These calculated values have been blurred a little, so none is exact.

Within approximate PBE0, the pair binding energy (energy cost of separating the pair) for (C_O-C_O)•••••• from C_O••• + C_O••• for a C dopant on an O site adjacent to a C dopant on an O site in alpha-aluminum(III) oxide (R3̄c) (remark: C_O–C_O(+6) may not be converged; a level of C_O–C_O may be missing) comes to about 0.30 eV.
What does approximate hybrid DFT (HSE06) give for the highest TS energy among impurity hops of vacancy-assisted diffusion of substitutional Ga on C sites in diamond-cubic carbon (doubly negative, unpaired electrons: 1) (remark: r2SCAN's barrier changed by -0.39 eV from the smaller supercell to the larger, so it may not be converged in the cell's size)? 8.61 eV.
System: a Si dopant on a Hf site adjacent to an O monovacancy in monoclinic hafnium(IV) oxide (P2₁/c) (remark: some electrons of Si_Hf–v_O(-4) may be the host's own); functional: approximate PBE0; (-2/-4) defect level above the top of the valence band: about 5.36 eV.
The approximate hybrid DFT (HSE06) functional places the pair binding energy (energy cost of separating the pair) for neutral defects for an Al dopant on a Zr site adjacent to an Y dopant on a Zr site in monoclinic zirconium(IV) oxide (remark: the host may rearrange around Al_Zr–Y_Zr(0)) at about 2.11 eV.
In this work, the change in electron Schottky barrier height for Ga substituting for Ge in the amorphous Ti₀.₅₀(Si,Ge)0.50 contact film on Si₀.₅Ge₀.₅ (site 10, 8 Ti neighbors, sample 17) at the approximate HSE06+SOC level is -0.2 eV.
What does approximate DFT (r2SCAN) give for the migration barrier for 3D diffusion of migration of the C interstitial in fcc platinum? about 1.14 eV.
If you need the metastable (+4/+3) defect level above the top of the valence band for a P dopant on a N site adjacent to a Sc dopant on a Ga site in wurtzite gallium mononitride, approximate hybrid DFT (HSE06) gives about 0.48 eV.
Question: For vacancy-assisted diffusion of substitutional Ni on Au sites in fcc gold (remark: 2 of the search's elastic bands or relaxations gave no result, which could hide a lower path), what is the migration barrier for 3D diffusion in approximate DFT (r2SCAN)? Answer: 0.82 eV.
Our approximate hybrid DFT (HSE06) estimate of the migration barrier for 3D diffusion for migration of the Si interstitial in bixbyite diindium trioxide (net charge +4) is about 2.9 eV.
With the approximate HSE06+SOC functional, the change in electron Schottky barrier height for the tin impurity in a cavity of the amorphous Ti₀.₃₃Si₀.₆₇ overlayer at its contact with the silicon substrate (site 1, neighbouring 2 Ti and 8 Si, sample 1) works out to about -0.1 eV.
Within the approximate DFT (r2SCAN) approximation, the relative energy E_rel on a lattice site in the 1st atomic plane of Ge (main interface site taken as zero) for Bi substituting for Ge or Si at the Ge/Si(001) heterointerface (1.69×10¹⁴ per cm²) takes the value about 0.05 eV.
Approximate HSE06+SOC predicts the CBO (second layer − the first layer) for the AlAs₀.₅₆₂₅P₀.₄₃₇₅/GaAs₀.₇₅P₀.₂₅ interface, (001) orientation, at the in-plane lattice constant of GaAs to be about -0.01 eV.
We report the approximate DFT (r2SCAN) E(d = 3.56 Å) − E(nearest pair) for q = +1 (lowest found) for Zn on Al's site next to a vacancy of O in α-Al2O3 (R-3c) as 0.8 eV.
Q: What is the approximate r²SCAN+rVV10 unrelaxed work of separation W_sep for the Rh (111)/1L-InSe junction? A: 0.6 J/m².
The migration barrier for 3D diffusion that approximate hybrid DFT (HSE06) assigns to vacancy-assisted diffusion of substitutional C on Ge sites in diamond-cubic germanium (doubly negative) is about 2.21 eV.
Next is a Ca dopant on a Zr site adjacent to an Y dopant on a Zr site in monoclinic zirconium(IV) oxide (remark: the host may rearrange around Ca_Zr–Y_Zr(0); the host may rearrange around Ca_Zr(0)), where approximate hybrid DFT (HSE06) puts the pair binding energy (energy cost of separating the pair) for neutral defects at 0.61 eV.
We consider Cl on S's site next to a vacancy of W in 2H-WS2 (P63/mmc), for which the approximate DFT (r2SCAN) (0/-1) defect level above the top of the valence band is about 0.05 eV.
Turning to a Ru₂Si/Si (111) stack, with interfacial Ag (remark: this method failed its lab check), the approximate r²SCAN with HSE06 band edges p-type barrier height amounts to about 0.5 eV.
